{"formula": "Sc4Ta2Al3Co9", "sg": "P1", "xc": "ML-r2SCAN", "rms electron group velocity at EF [×10⁵ m/s]": 2.3}
{"formula": "MgTi4Fe5", "sg": "P4/mmm, tetragonal", "xc": "ML-r2SCAN", "rms electron group velocity at EF [×10⁵ m/s]": 3.5}
{"formula": "Ca12Al8AsPd6", "sg": "C2/m, monoclinic", "xc": "ML-r2SCAN", "rms electron group velocity at EF [×10⁵ m/s]": 3.6}
{"formula": "NdNiHf4", "sg": "Cmcm, orthorhombic", "xc": "ML-r2SCAN", "rms electron group velocity at EF [×10⁵ m/s]": 2.6}
{"formula": "V6MnGa5", "sg": "Cmmm", "xc": "ML-r2SCAN", "rms electron group velocity at EF [×10⁵ m/s]": 2.7}
{"formula": "Y4ScMnB3C5", "sg": "P2/m", "xc": "ML-r2SCAN", "rms electron group velocity at EF [×10⁵ m/s]": 3.1}
{"formula": "Sc6Al2Zn", "sg": "Immm, orthorhombic", "xc": "ML-r2SCAN", "rms electron group velocity at EF [×10⁵ m/s]": 1.5}
{"formula": "Pr2Tl4BiSb3", "sg": "Pmmm", "xc": "ML-r2SCAN", "rms electron group velocity at EF [×10⁵ m/s]": 7.4}
{"formula": "Dy4TaCd", "sg": "F-43m", "xc": "ML-r2SCAN", "rms electron group velocity at EF [×10⁵ m/s]": 1.9}
{"formula": "Au4Pt2Al", "sg": "R-3m, rhombohedral", "xc": "ML-r2SCAN", "rms electron group velocity at EF [×10⁵ m/s]": 10}
{"formula": "Au7Ga2", "sg": "P-62m, hexagonal", "xc": "ML-r2SCAN", "rms electron group velocity at EF [×10⁵ m/s]": 9}
{"formula": "CuNi2", "sg": "P6/mmm, hexagonal", "xc": "ML-r2SCAN", "rms electron group velocity at EF [×10⁵ m/s]": 4.3}